Learned estimates of DFT results for possibly hypothetical materials (not simulated directly).

With ML-r2SCAN meta-GGA, we obtain for Ni2Fe4NbSc (R3m, No. 160) a formation energy from the elements of -0.1 eV/atom.
Calculations on the BaSnO3/YInO3 heterojunction, strained to BaSnO3 (001) with an ML model of a dielectric-dependent hybrid+SOC (remark: this method failed a lab check) yield a barrier height for electrons going from BaSnO3 to YInO3 of 2.1 eV.